Predictions of a model fitted to DFT for real and hypothetical materials (not first-principles results).

ML-r²SCAN+rVV10 run on CaF2(111)/SrSe(100) stack (remark: this method failed a lab check) finished: ideal work of separation = 0.42 J/m²
ML-r²SCAN+rVV10 run on WC(10-10)/orthorhombic SrZrO3(001) stack (remark: this method failed a lab check) finished: ideal work of separation = 1.70 J/m²
ML-r²SCAN+rVV10 run on HfH2(101)/Au(111) stack (remark: this method failed a lab check) finished: ideal work of separation = 2.53 J/m²
ML-r²SCAN+rVV10 run on YAlO3(100)/cubic TaN(100) stack (remark: this method failed a lab check) finished: ideal work of separation = 2.01 J/m²
ML-r²SCAN+rVV10 run on I41/amd BaCu2O2(001) on Pnma YCrO3(001), fit 2 (remark: this method failed a lab check) finished: ideal work of separation = 1.57 J/m²
ML-r²SCAN+rVV10 run on Sr2Nb5O9(001)/Sb2Te3(0001) stack (remark: this method failed a lab check) finished: ideal work of separation = 0.85 J/m²
ML-r²SCAN+rVV10 run on Pnma ZrPtGe(101) on R-3m HgIn(01-12) (remark: this method failed a lab check) finished: ideal work of separation = 2.18 J/m²
ML-r²SCAN+rVV10 run on Pnma PtSi(100) on Pnma GeSe(100), fit 3 (remark: this method failed a lab check) finished: ideal work of separation = 1.14 J/m²